Values estimated by a neural network for real and hypothetical materials.

With ML-r²SCAN, we obtain for ScReCoPt<sub>2</sub> (I-43m, cubic) an elastic shear modulus of 68 GPa.
With ML-HSE06, we obtain for amorphous silicon lanthanum tantalum oxynitride (Si<sub>0.55</sub>La<sub>0.35</sub>Ta<sub>0.1</sub>O<sub>0.938</sub>N<sub>0.625</sub>) (remark: a learned potential made the glass) a predicted electronic band gap taking tail states into account of 3.93 eV.
With ML-r²SCAN+rVV10, we obtain for a stack of two CoCl<sub>2</sub> monolayers (remark: this method failed a lab check) a separation work of 0.207 J m-2.
Calculations on AgClO4·H2O (Pbca, no. 61) with ML-r²SCAN+rVV10 yield a heat of formation of -0.46 eV/atom.
Calculations on FeGd (Fd-3m) with ML-r²SCAN, quasi-harmonic to first order yield an α<sub>V</sub>/3 at 300 K (r2SCAN) of 12.2 ppm/K.
Calculations on IrGa<sub>2</sub>Si<sub>2</sub> (C2/m, monoclinic) with ML-r²SCAN yield a heat of formation of -0.27 eV/atom.
With ML-r²SCAN+rVV10, we obtain for Rb<sub>2</sub>TeSe<sub>2</sub> (Cmc2<sub>1</sub>, orthorhombic) a m<sub>e</sub>* of 0.43 m0.
With ML-r²SCAN+rVV10, we obtain for the (110) facet of CdS (Pm-3n, cubic) a surface energy σ of 0.39 J m-2.
Calculations on Na2Sr3US6 (R3c) with ML-r²SCAN+rVV10 yield a m<sub>e</sub>* of 8.5 m0.
With ML-r²SCAN, we obtain for Sc4ZrZn5 (P4/mmm) an incompressibility of 88 GPa.
Calculations on amorphous Se<sub>0.47</sub>As<sub>0.27</sub>Te<sub>0.26</sub> with ML-r²SCAN+rVV10 (remark: a learned potential made the glass) yield a material density of 4.83 g/cm^3.
With ML-r²SCAN with HSE06 band edges, we obtain for a Cl atom occupying an O lattice site in AgTaO<sub>3</sub> (Cm, monoclinic) (remark: further charges may be stable) a charge-state transition level (0/+) referenced to the VBM of 3.04 eV.
With ML-HSE06, we obtain for a Ca atom occupying a Li lattice site in Li<sub>5</sub>NbO<sub>4</sub> (Pnma, orthorhombic) (remark: further charges may be stable) a charge-state transition level (−/0) referenced to the VBM of 2.30 eV.
Calculations on the (10-1) facet of Ru<sub>2</sub>GaAs (P2<sub>1</sub>, monoclinic) with ML-r²SCAN yield a surface energy σ of 1.65 J m-2.
Calculations on BaPtO2 (Cmcm) with ML-r²SCAN yield an incompressibility of 83 GPa.
Calculations on LiGaP4O12 (C2/c) with ML-r²SCAN yield a static dielectric constant κ of 5.61.